Surrogate-model predictions

Crystal & Space group & System & Method & Result \\
\hline
ZrO2 & P21/c & +1 state of As in interstitial configuration, monoclinic & ML-predicted HSE06 & activation energy for migration 2.7 eV \\
HfO2 & - & C_Hf-V_Hf pair, q = -4, monoclinic & ML-estimated HSE06 & energy barrier for diffusion (excluding formation) 3.86 eV \\
SiC & - & Zr_C with a neighbouring V_C with charge 0, 4H & ML-estimated r2SCAN & activation energy for migration 5.52 eV \\
ZnSe & F-43m & P_Se bound to a nearest-neighbour Se vacancy in charge state +1, zinc-blende & ML-estimated HSE06 & migration barrier 1.75 eV \\